At the ML-r2SCAN+rVV10 with HSE06 band edges level, the cubic CsF (110)/hexagonal Al5C3N (0001) heterojunction shows a VBO (CsF − Al5C3N) of -4.40 eV.
At the ML-r2SCAN+rVV10 with HSE06 band edges level, the cubic PbSe (100)/tetragonal AlGaAs2 (100) [zincblende (110)] heterojunction shows a VBO (PbSe − AlGaAs2) of 0.08 eV.
According to ML-r2SCAN+rVV10 with HSE06 band edges, the rhombohedral GeSb2Te4 (0001)/orthorhombic SrH2 (011) heterojunction has a VBO (GeSb2Te4 − SrH2) of 1.17 eV.
At the ML-r2SCAN+rVV10 with HSE06 band edges level, the cubic KCl (110)/hexagonal MoTe2 (0001) heterojunction shows a VBO (KCl − MoTe2) of -2.29 eV.
According to ML-r2SCAN+rVV10 with HSE06 band edges, P-3m1 La2O3(0001) on Fd-3m Ge(100) has a VBO (La2O3 − Ge) of -3.32 eV.
According to ML-r2SCAN+rVV10 with HSE06 band edges, the tetragonal InGaP2 (100) [zincblende (110)]/cubic SiC2N4 (110) heterojunction has a VBO (InGaP2 − SiC2N4) of 1.84 eV.
At the ML-r2SCAN+rVV10 with HSE06 band edges level, the tetragonal AlGaAs2 (100) [zincblende (110)]/trigonal Ge2As2Te5 (0001) heterojunction shows a VBO (AlGaAs2 − Ge2As2Te5) of -0.25 eV.
At the ML-r2SCAN+rVV10 with HSE06 band edges level, P-3m1 MgI2(0001) on P42/mnm MgF2(110) shows a VBO (MgI2 − MgF2) of 4.81 eV.
At the ML-r2SCAN+rVV10 with HSE06 band edges level, the zircon-type CaCrO4 (101)/rhombohedral NaHoS2 (0001) heterojunction (remark: 4f levels left out) shows a VBO (CaCrO4 − NaHoS2) of -2.37 eV.
According to ML-r2SCAN+rVV10 with HSE06 band edges, the orthorhombic Pb3O4 (100)/scheelite ZrGeO4 (112) heterojunction has a VBO (Pb3O4 − ZrGeO4) of 1.35 eV.
According to ML-r2SCAN+rVV10 with HSE06 band edges, Pnma PbBr2(001) on Pa-3 SrN2O6(100) has a VBO (PbBr2 − SrN2O6) of 2.45 eV.
According to ML-r2SCAN+rVV10 with HSE06 band edges, Fm-3m ScN(100) on F-43m InP(110), fit 2 has a VBO (ScN − InP) of 0.22 eV.
According to ML-r2SCAN+rVV10 with HSE06 band edges, the monoclinic AlGa3N4 (010) [wurtzite (11-20)]/trigonal Cs2PtC2 (10-10) heterojunction has a VBO (AlGa3N4 − Cs2PtC2) of -2.89 eV.
At the ML-r2SCAN+rVV10 with HSE06 band edges level, the B3 AlSb (100)/orthorhombic YF3 (101) heterojunction shows a VBO (AlSb − YF3) of 6.98 eV.
At the ML-r2SCAN+rVV10 with HSE06 band edges level, the hexagonal MgTe (11-20)/cubic KBr (100) heterojunction shows a VBO (MgTe − KBr) of 1.87 eV.
According to ML-r2SCAN+rVV10 with HSE06 band edges, the tetragonal Ba3In2O6 (001)/cubic SrTiO3 (110) heterojunction has a VBO (Ba3In2O6 − SrTiO3) of 0.88 eV.
According to ML-r2SCAN+rVV10 with HSE06 band edges, I-42d ZnSnP2(110) on Pnnm RuP2(010) has a VBO (ZnSnP2 − RuP2) of 0.31 eV.
According to ML-r2SCAN+rVV10 with HSE06 band edges, P63/mmc K3P(0001) on Fm-3m Rb2S(110), fit 3 has a VBO (K3P − Rb2S) of 1.62 eV.
According to ML-r2SCAN+rVV10 with HSE06 band edges, the cubic perovskite RbGeI3 (100)/cubic CaSe (100) heterojunction, lattice match 2 has a VBO (RbGeI3 − CaSe) of 0.93 eV.
According to ML-r2SCAN+rVV10 with HSE06 band edges, Pnnm FeAs2(101) on I-4 ZnGa2Se4(001), fit 2 has a VBO (FeAs2 − ZnGa2Se4) of 0.74 eV.
According to ML-r2SCAN+rVV10 with HSE06 band edges, P63mc BeO(0001)B on R-3 ZnSnF6(01-12) has a VBO (BeO − ZnSnF6) of 2.19 eV.
According to ML-r2SCAN+rVV10 with HSE06 band edges, the NaCl-type LiI (110)/tetragonal AlInP2 (100) [zincblende (110)] heterojunction has a VBO (LiI − AlInP2) of -1.25 eV.
At the ML-r2SCAN+rVV10 with HSE06 band edges level, the cubic SnTe (100)/cubic MgSe2 (100) heterojunction shows a VBO (SnTe − MgSe2) of 1.59 eV.
According to ML-r2SCAN+rVV10 with HSE06 band edges, Im-3 IrP3(100) on Pm-3m SrTiO3(100) has a VBO (IrP3 − SrTiO3) of 3.21 eV.
According to ML-r2SCAN+rVV10 with HSE06 band edges, the rhombohedral Sr2NBr (10-11)/cubic ZrO2 (111) heterojunction, lattice match 2 has a VBO (Sr2NBr − ZrO2) of 3.64 eV.
According to ML-r2SCAN+rVV10 with HSE06 band edges, the monoclinic SrBi2O4 (100)/trigonal Tm2O2S (01-11) heterojunction (remark: 4f levels left out) has a VBO (SrBi2O4 − Tm2O2S) of -0.45 eV.
According to ML-r2SCAN+rVV10 with HSE06 band edges, the tetragonal Ba2ZnN2 (001)/tetragonal CaHI (001) heterojunction has a VBO (Ba2ZnN2 − CaHI) of 3.26 eV.
At the ML-r2SCAN+rVV10 with HSE06 band edges level, the α-Bi2Ti4O11 (100)/antifluorite Na2O (111) heterojunction shows a VBO (Bi2Ti4O11 − Na2O) of -1.27 eV.
According to ML-r2SCAN+rVV10 with HSE06 band edges, the cubic GaN (110)/orthorhombic LaRhO3 (001) heterojunction, lattice match 3 has a VBO (GaN − LaRhO3) of -0.14 eV.
At the ML-r2SCAN+rVV10 with HSE06 band edges level, the cubic BaSe (100)/orthorhombic CsS (010) heterojunction shows a VBO (BaSe − CsS) of -0.24 eV.
At the ML-r2SCAN+rVV10 with HSE06 band edges level, the cubic BP (100)/trigonal ZrSe2 (0001) heterojunction shows a VBO (BP − ZrSe2) of -0.08 eV.
At the ML-r2SCAN+rVV10 with HSE06 band edges level, the trigonal CaMg2N2 (0001)/trigonal BaSb2O6 (11-20) heterojunction shows a VBO (CaMg2N2 − BaSb2O6) of 2.95 eV.